Surrogate-model predictions for known or invented materials

Zn4PdIr (C2/m), neutral Pd-site vacancy (V_Pd), Pd-rich
functional: ML-DFT-r2SCAN
formation energy E_f: 1.5 eV

RbAg2NbS4 (I222), neutral S vacancy, S-rich
functional: ML-DFT-r2SCAN
formation energy E_f: 2.4 eV

Y2MoC2 (P42/mnm), neutral C vacancy, C-rich
functional: ML-DFT-r2SCAN
formation energy E_f: 1.7 eV

Co2La2TbGe4 (C2/m), neutral Tb-site vacancy (V_Tb), Tb-rich
functional: ML-DFT-r2SCAN
formation energy E_f: 3.7 eV

CuLaTe2 (P21/c), neutral Te-site vacancy (V_Te), Te-rich
functional: ML-DFT-r2SCAN
formation energy E_f: 3.0 eV

ScLaO3 (C2/m), neutral O vacancy, O-rich
functional: ML-DFT-r2SCAN
formation energy E_f: 6.7 eV

Mn15O28 (P-1), neutral O-site vacancy (V_O), O-rich
functional: ML-DFT-r2SCAN
formation energy E_f: 2.1 eV

CaCo2As2O8 (C2), neutral O-site vacancy (V_O), O-rich
functional: ML-r²SCAN+U
formation energy E_f: 2.3 eV

Bi3TlO8 (P21/c), neutral O-site vacancy (V_O), O-rich
functional: ML-DFT-r2SCAN
formation energy E_f: 0.7 eV

Sr3N (R-3c), neutral N vacancy, N-rich
functional: ML-DFT-r2SCAN
formation energy E_f: 2.1 eV

WZnMg2N4 (I-42m), neutral Mg-site vacancy (V_Mg), Mg-rich
functional: ML-DFT-r2SCAN
formation energy E_f: 6.8 eV

gallium niobate (C2/m), neutral O-site vacancy (V_O), O-rich
functional: ML-DFT-r2SCAN
formation energy E_f: 5.2 eV

Zr5Sc5Ge6 (Amm2), neutral Zr-site vacancy (V_Zr), Zr-rich
functional: ML-DFT-r2SCAN
formation energy E_f: 2.6 eV

CaTi2SnO6 (Pmc21), neutral O vacancy, O-rich
functional: ML-DFT-r2SCAN
formation energy E_f: 5.2 eV

HgRa3Li2As2S2 (P-3m1), neutral S-site vacancy (V_S), S-rich
functional: ML-DFT-r2SCAN
formation energy E_f: 4.9 eV

Au5PdMg2 (Pbam), neutral Pd-site vacancy (V_Pd), Pd-rich
functional: ML-DFT-r2SCAN
formation energy E_f: 1.2 eV

Zn2LiNaAs2 (I-42d), neutral Li-site vacancy (V_Li), Li-rich
functional: ML-DFT-r2SCAN
formation energy E_f: 1.4 eV

Al2Ca7S9 (P312), neutral S-site vacancy (V_S), S-rich
functional: ML-r²SCAN+rVV10
formation energy E_f: 4.7 eV

Hf4RbN5 (R-3m), neutral Hf-site vacancy (V_Hf), Hf-rich
functional: ML-DFT-r2SCAN
formation energy E_f: 3.4 eV

calcium thiosilicate (P21/c), neutral Ca-site vacancy (V_Ca), Ca-rich
functional: ML-DFT-r2SCAN
formation energy E_f: 6.8 eV

Ti2CaN3 (P-3m1), neutral N-site vacancy (V_N), N-rich
functional: ML-DFT-r2SCAN
formation energy E_f: 2.8 eV

Np3Sb3PdPt2S6 (C2/m), neutral S-site vacancy (V_S), S-rich
functional: ML-DFT-r2SCAN
formation energy E_f: 2.5 eV

HgAgSF (P4/nmm), neutral S vacancy, S-rich
functional: ML-DFT-r2SCAN
formation energy E_f: 1.1 eV

ThNiSe3 (Pnma), neutral Se-site vacancy (V_Se), Se-rich
functional: ML-r²SCAN+rVV10
formation energy E_f: 2.2 eV